At the ML-r2SCAN meta-GGA level, Hf dissolved in Cu at 700 K shows a ΔG_seg (bulk → GB) of -0.8 eV.
At the ML-r2SCAN meta-GGA level, Li dissolved in Mo at 900 K shows a ΔG_seg (bulk → GB) of -0.6 eV.
According to ML-r2SCAN meta-GGA, Si dissolved in Pd at 700 K has a ΔG_seg (bulk → GB) of -0.9 eV.
At the ML-r2SCAN meta-GGA level, Au dissolved in Cu at 500 K shows a ΔG_seg (bulk → GB) of -0.3 eV.
According to ML-r2SCAN meta-GGA, S dissolved in Ni at 650 K has a ΔG_seg (bulk → GB) of -1.2 eV.
According to ML-r2SCAN meta-GGA, Ga dissolved in Ir at 750 K has a ΔG_seg (bulk → GB) of -0.4 eV.
According to ML-r2SCAN meta-GGA, Rh in Co at 550 K has a ΔG_seg (bulk → GB) of -0.2 eV.
According to ML-r2SCAN meta-GGA, As in Al at 500 K has a ΔG_seg (bulk → GB) of -0.5 eV.
At the ML-r2SCAN meta-GGA level, Hf dissolved in Cu at 650 K shows a ΔG_seg (bulk → GB) of -0.8 eV.
At the ML-r2SCAN meta-GGA level, Rh dissolved in Al at 500 K shows a ΔG_seg (bulk → GB) of -0.5 eV.
At the ML-r2SCAN meta-GGA level, Br dissolved in Cu at 700 K shows a ΔG_seg (bulk → GB) of -1.1 eV.
At the ML-r2SCAN meta-GGA level, B in Ir at 550 K shows a ΔG_seg (bulk → GB) of -1.7 eV.
At the ML-r2SCAN meta-GGA level, Tc in Pt at 850 K shows a ΔG_seg (bulk → GB) of 0.0 eV.
At the ML-r2SCAN meta-GGA level, Au in Cu at 650 K shows a ΔG_seg (bulk → GB) of -0.3 eV.
According to ML-r2SCAN meta-GGA, Mo solute in hcp Co at 650 K has a ΔG_seg (bulk → GB) of -0.2 eV.
At the ML-r2SCAN meta-GGA level, Cr dissolved in Pt at 550 K shows a ΔG_seg (bulk → GB) of 0.1 eV.
At the ML-r2SCAN meta-GGA level, O dissolved in Pd at 800 K shows a ΔG_seg (bulk → GB) of -0.5 eV.
At the ML-r2SCAN meta-GGA level, Sc dissolved in Ru at 650 K shows a ΔG_seg (bulk → GB) of -0.6 eV.
According to ML-r2SCAN meta-GGA, O dissolved in Al at 800 K has a ΔG_seg (bulk → GB) of -0.3 eV.
At the ML-r2SCAN meta-GGA level, Pd dissolved in Ti at 600 K shows a ΔG_seg (bulk → GB) of -0.3 eV.
According to ML-r2SCAN meta-GGA, H dissolved in Cu at 500 K has a ΔG_seg (bulk → GB) of -0.2 eV.
According to ML-r2SCAN meta-GGA, Cu dissolved in Ti at 900 K has a ΔG_seg (bulk → GB) of -0.4 eV.
At the ML-r2SCAN meta-GGA level, H in Al at 650 K shows a ΔG_seg (bulk → GB) of -0.2 eV.
According to ML-r2SCAN meta-GGA, In dissolved in Cu at 900 K has a ΔG_seg (bulk → GB) of -0.5 eV.